Calculated results with some random noise added

- α-Al2O3 (R-3c), La on Al's site: approximate HSE06 E_CBM - E(+1/0) 7.83 eV